Machine-learning estimates, not calculations

| compound | functional | remark | result |
|---|---|---|---|
| Fm-3m Co2FeAl(100) on Im-3m W(100) | surrogate r2SCAN+rVV10 | - | work of separation per unit area 5.02 J/m2 |
| Rh(001) on LaAlO3(10−14) (rhombohedral perovskite structure) | surrogate r2SCAN+rVV10 | this method failed a lab check: a work of adhesion's change between two substrates | interface separation energy 1.71 J/m2 |